Crystal & Symmetry & System & Theory & Remark & Result \\
\hline
B2O3(01−11)/TiN(001) interface & - & - & ML-r2SCAN+rVV10 & this method failed a lab check & work of separation 0.40 J/m² \\
ZrS5(111) & Cmcm & - & ML-PBEsol & - & surface formation energy 0.21 J/m² \\
HfVSi & P4/nmm & - & ML-r2SCAN & - & r2SCAN plasma frequency 3.89 eV \\
Fd-3m YIr2(100) on P-3m1 Ag2BaS2(0001) & - & - & ML-r2SCAN+rVV10 & this method failed a lab check & work of separation 2.29 J/m² \\
Ca2HfH8(312) & Imm2 & from the bulk band edges & ML-HSE06 & - & ionization potential (IP) 5.70 eV \\
Pm-3m TaIr3(111) on R-3 La4Ti3O12(0001) & - & - & ML-r2SCAN+rVV10 & this method failed a lab check & work of separation 1.75 J/m² \\
Al2CO & P-4m2 & - & ML-HSE06 & - & estimated bandgap energy 1.63 eV \\
Sr3O2F2 & R-3m & (10-14) surface & ML-r2SCAN+rVV10 & - & ionization potential (IP) 4.11 eV \\
amorphous Ge55Si45 & - & - & ML-r2SCAN+D3 & a learned potential made the glass & estimated band gap excluding tail states 1.57 eV \\
amorphous La52Si30Zr18 oxide & - & - & ML-r2SCAN & a learned potential made the glass & DC dielectric constant 18.2 \\
amorphous Hf78Li22 oxide & - & - & ML-r2SCAN+rVV10 & a learned potential made the glass & gravimetric density 8.64 g cm⁻³ \\
solid solution of sodium in silver at a temperature of 600 K & - & - & ML-r2SCAN & - & grain-boundary segregation free energy ΔG_seg -0.25 eV \\
MgPt4Zn2Ge & P4/mmm & neutral Zn vacancy (V(Zn)), Zn-rich growth conditions & ML-r2SCAN & - & defect formation energy 0.96 eV \\
cubic Co2MnSi(110)/tetragonal LaOCl(001) interface & - & - & ML-r2SCAN+rVV10 & this method failed a lab check & work of separation 0.44 J/m² \\
CoRh2O4 & P21/m & temperature: 300 & ML-r2SCAN & - & isotopically pure average lattice thermal conductivity at 300 K (r2SCAN, BTE) 20.6 W/(m K) \\
Zr(0001) on ZrSiO4(100) (zircon structure) & - & - & ML-r2SCAN+rVV10 with HSE06 band edges & - & n-type SBH 1.57 eV \\